Q: What does ML-r²SCAN+rVV10 give for orthorhombic CsYZnSe3 (Cmcm)?
A: The zero-point energy correction is 23.2 meV per atom.

Q: What does ML-r²SCAN+rVV10 with HSE06 band edges give for Pnna GeAsSe(001) on R-3m Ge4As2Te7(0001)?
A: The conduction band offset ΔEc (positive if lower in Ge4As2Te7) is 0.61 eV.

Task: estimate the ML-DFT-r2SCAN result for cubic SrOsO3 (Pm-3m).
Answer: lowest plasmon energy 2.2 eV

Task: estimate the ML-DFT-r2SCAN result for BaPbF4 (I4/mcm) (at 300 K).
Answer: coherence contribution to lattice thermal conductivity in percent 24.1

Task: estimate the ML-DFT-PBEsol result for tetragonal PbSc2Sn2 (I4/mmm).
Answer: E-modulus 61 GPa

Q: What does ML-r²SCAN + SOC give for tetragonal NaBa4Ga2Al8O18Br3 (P4_2nm)?
A: The r2SCAN band gap with spin-orbit coupling is 4.11 eV.

Q: What does ML-DFT-r2SCAN give for the neutral lanthanum vacancy in orthorhombic LaGe2 (Cmcm) (La-rich chemical potentials)?
A: The change in net magnetic moment is -0.01 μ_B.

Task: estimate the ML-r²SCAN+rVV10 result for orthorhombic Mg12Si2Ni5Pt3Se9 (Cmmm).
Answer: maximum ρλ over the transport axes 311 ×10⁻¹⁶ Ω m²

Task: estimate the ML-DFT-r2SCAN result for rhombohedral La14Hf7Re14Ge16N17 (R-3m).
Answer: reflectivity at 450 nm 44.7 %

Task: estimate the ML-DFT-r2SCAN result for rhombohedral SrNi4Sb2 (R-3m).
Answer: real part of the relative permittivity at 633 nm -2.6

Task: estimate the ML-DFT-r2SCAN result for ZnP2O6 (P-31m).
Answer: mass density 4.53 g/cm^3

Q: What does ML-r²SCAN + SOC give for monoclinic Ca11CuSi3O14F10 (P2_1/m)?
A: The CB spin splitting is 0.0 meV.